crystal	symmetry	system	functional	remark	result
a-B0.86Ge0.14O1.57	-	-	ML-r2SCAN+rVV10	a learned potential made the glass	formation energy E_f -2.4 eV per atom
AgRuBr3 (silver ruthenium bromide)	R-3, #148	(10-14) facet, from the bulk band edges	ML-HSE06	-	VBM depth below vacuum 6.2 eV